compound, space group, method, result
Ho2Ir3Si5, "Ibam, No. 72", ML-r2SCAN, phonon-limited resistivity at 300 K 94 μΩ cm
Ba4Am6O13, "R3m, No. 160", ML-PBEsol, estimated band gap 0.00 eV
a-Si0.26Se0.74, -, an ML model of a learned potential, density 3.24 g/cm³
NiAlTe, "R3m, No. 160", ML-r²SCAN+rVV10, energy of formation -0.42 eV/atom